crystal, space group, functional, density [g/cm³]
cubic WFe4Cu, F-43m, ML-DFT (r2SCAN), 10.7
trigonal CoTi2Be15, P3m1, ML-DFT (r2SCAN), 3.02
orthorhombic ScCrB4, Pbam, ML-DFT (r2SCAN), 4.31
rhombohedral Ti4PdCu2S, R3m, ML-DFT (r2SCAN), 6.30
tetragonal Co3Ge4Ga, P4/mmm, ML-DFT (r2SCAN), 8.05
BaZrSn5, R-3m, ML-DFT (r2SCAN), 6.65
monoclinic LaMo2SbO9, C2/c, ML-r2SCAN+U, 4.52
Th2La2Zn3Si5, P-6m2, ML-DFT (r2SCAN), 6.70